Estimates from a network trained on simulations (not calculations)

crystal; symmetry; system; method; remark; result
LuSc₃V₅Se₈O₄; P6₃mc; -; ML-DFT-HSE06; -; estimated band gap Eg 1.08 eV
In₀.₂₅Ga₀.₇₅As₀.₇₅Sb₀.₂₅/HgCdS (6.25% Hg) heterostructure, coherently strained to (001)-oriented ZnTe; -; -; ML-HSE06 + spin-orbit coupling; this method failed a lab check; band offset CBM(Hg₀.₀₆₂₅Cd₀.₉₃₇₅S) − CBM(In₀.₂₅Ga₀.₇₅As₀.₇₅Sb₀.₂₅) 0.05 eV
AgNpBr₆; P-31c; -; ML-r2SCAN+rVV10; -; me* 6.3 m_0
Ga₂AsP; R3m; phosphorus self-interstitial; ML-r2SCAN+rVV10 with HSE06 band edges; further charges may be stable; (0/1+) defect level above the top of the valence band 0.59 eV
glassy Y₀.₅₅Si₀.₄₅O₀.₉₉N₀.₄₉; -; -; ML-DFT-HSE06; a learned potential made the glass; estimated Eg (with band tails) 4.23 eV
YScO2S; P21/m; Sc vacancy, in the growth that favours it most; ML-r2SCAN with HSE06 band edges; further charges may be stable; formation energy for EF in the middle of the band gap 2.72 eV
glassy Ga₃₆Ge₄₀Sb₁₀S₁₄ (at.%); -; -; ML-r2SCAN+D3; a learned potential made the glass; estimated bandgap without tail states 1.42 eV
Y₂Rh₂Si; C2/c; -; ML-DFT-r2SCAN; -; bulk elastic modulus 116 GPa
Y₂In₃RuSi₄; P-4m2; -; ML-DFT-r2SCAN; -; estimated band gap Eg 0.00 eV
KBeAlAs2; I-4m2; -; ML-DFT-r2SCAN; -; electronic contribution to the dielectric constant from r2SCAN 7.14
PtTiS₂; I2₁2₁2₁; -; ML-DFT-r2SCAN; -; directionally averaged lattice thermal conductivity κl at 300 K for a monoisotopic composition (Peierls–Boltzmann equation, r2SCAN) 5.3 W/(m K)
Na2CS3; C2/c; -; ML-r2SCAN+rVV10; -; hole effective mass 1.54 m_0